# Estimates from a network trained on simulations

[ML-DFT-r2SCAN] Hf2PSn in R3m, #160, (0001) surface: surface energy = 1.49 J/m²
[ML-DFT-r2SCAN] AlMnW8 in P4/m, #83, (100) surface: surface energy = 3.19 J/m²
[ML-DFT-r2SCAN] YMg2Pt2 in Cmc21, (110) surface: surface energy = 1.18 J/m²
[ML-r2SCAN+rVV10] Y4SbAs2Se in P2/m, (10-2) surface: surface energy = 0.90 J/m²